Estimated by a model fitted to DFT

We ran ML-r2SCAN+rVV10 on Pd(001)/pseudobrookite-type Ta3N5(110) (remark: this method failed its lab check) and found that its W_sep is 2.16 J/m2.

When the VP(10-10)/NdMg2(100) interface is calculated with ML-r2SCAN+rVV10, the W_sep is 2.51 J/m2.

We ran ML-r2SCAN+rVV10 on Pcca BiGaO3(100) on Pnma Ca2Si(001) and found that its W_sep is 1.54 J/m2.

When the Sr2Nb2O7(010)/NaCl(100) interface is calculated with ML-r2SCAN+rVV10, the W_sep is 0.59 J/m2.

When the TmTl(110)/RuSi(110) interface is calculated with ML-r2SCAN+rVV10 (remark: this method failed a lab check: work of separation), the W_sep is 2.95 J/m2.

When P-3m1 PdTe2(0001) on I4/mcm Hf2Ge(211) is calculated with ML-r2SCAN+rVV10, the W_sep is 1.96 J/m2.

We ran ML-r2SCAN+rVV10 on the In6WO12(0001)/GaS(0001) interface and found that its W_sep is 0.34 J/m2.

When the Zr5Al3C(0001)/RbErS2(0001) interface is calculated with ML-r2SCAN+rVV10 (remark: this method failed a lab check: work of separation), the W_sep is 0.9 J/m2.

When the BaSnO3(100)/Li2AgSb(100) interface is calculated with ML-r2SCAN+rVV10, the W_sep is 2.13 J/m2.

When P-6m2 ZrTe(10-10) on Im-3m Ta(100) is calculated with ML-r2SCAN+rVV10, the W_sep is 1.83 J/m2.

We ran ML-r2SCAN+rVV10 on Fd-3m NdMg2(111) on Pm-3m LaB6(111) and found that its W_sep is 2.26 J/m2.

When the TaB2(10-12)/SiC(100) (F-43m) interface is calculated with ML-r2SCAN+rVV10 (remark: this method failed a lab check: work of separation), the W_sep is 4.9 J/m2.

We ran ML-r2SCAN+rVV10 on the Bi2Ir2O7(110)/Pd7Se4(010) interface and found that its W_sep is 1.98 J/m2.

We ran ML-r2SCAN+rVV10 on P63/mmc NbSe2(0001) on P-3m1 CaCd2Sb2(0001) (remark: this method failed a lab check: work of separation) and found that its W_sep is 0.59 J/m2.

When I41/amd Sn(101) on Cmce KO(110) is calculated with ML-r2SCAN+rVV10 (remark: this method failed a lab check: work of separation), the W_sep is 0.62 J/m2.

We ran ML-r2SCAN+rVV10 on the Zr3AlN(001)/Ru5Si3(010) interface and found that its W_sep is 4.17 J/m2.

We ran ML-r2SCAN+rVV10 on the Nb2Se(001)/Yb3Si5(10-11) interface and found that its W_sep is 1.54 J/m2.

We ran ML-r2SCAN+rVV10 on the Pt(111)/CaCd2Sb2(01-11) interface (remark: this method failed a lab check: work of separation) and found that its W_sep is 2.43 J/m2.

We ran ML-r2SCAN+rVV10 on the LaH2(111)/W2C(010) interface and found that its W_sep is 3.16 J/m2.

We ran ML-r2SCAN+rVV10 on the YP(100)/Cu3TaS4(100) interface (remark: this method failed a lab check: work of separation) and found that its W_sep is 1.14 J/m2.

We ran ML-r2SCAN+rVV10 on Fm-3m SrS(100) on Pca21 PtGeSe(100) and found that its W_sep is 0.77 J/m2.

When the Co2B(101)/FeRh(100) interface is calculated with ML-r2SCAN+rVV10, the W_sep is 4.81 J/m2.

We ran ML-r2SCAN+rVV10 on Fd-3m YIr2(111) on P63/mmc MoTe2(0001) (remark: this method failed a lab check: work of separation) and found that its W_sep is 1.65 J/m2.

We ran ML-r2SCAN+rVV10 on the Ga(100)/LaGa2(0001) interface and found that its W_sep is 2.85 J/m2.